# Predictions of a model fitted to DFT for materials that may not exist

With ML-r2SCAN+rVV10, we obtain for glassy Si0.6W0.34B0.06O1.887N0.282 (remark: a learned potential made the glass) a mass density ρ_m of 3.97 g cm⁻³.
With ML-r2SCAN+rVV10, we obtain for glassy Al0.54La0.24Hf0.22O0.644N0.644 (remark: a learned potential made the glass) a mass density ρ_m of 5.72 g cm⁻³.
Calculations on glassy (ZnO)0.647(Ga2O3)0.126(MgO)0.156(In2O3)0.072 with ML-r2SCAN+rVV10 (remark: a learned potential made the glass) yield a mass density ρ_m of 5.36 g cm⁻³.
With ML-r2SCAN+rVV10, we obtain for amorphous Zn67W16Sn9In8 oxide (remark: a learned potential made the glass) a mass density ρ_m of 6.26 g cm⁻³.
Calculations on glassy (HfO2)0.929(TiO2)0.051(Al2O3)0.02 with ML-r2SCAN+rVV10 (remark: a learned potential made the glass) yield a mass density ρ_m of 9.08 g cm⁻³.
With ML-r2SCAN meta-GGA, we obtain for amorphous Fe71B12Co9Si8 (remark: a learned potential made the glass) a mass density ρ_m of 7.31 g cm⁻³.
With ML-r2SCAN+rVV10, we obtain for glassy (La2O3)0.399(TiO2)0.35(ZrO2)0.14(HfO2)0.112 (remark: a learned potential made the glass) a mass density ρ_m of 5.97 g cm⁻³.
With ML-r2SCAN+rVV10, we obtain for glassy Si0.63Bi0.37O0.761N0.703 (remark: a learned potential made the glass) a mass density ρ_m of 5.18 g cm⁻³.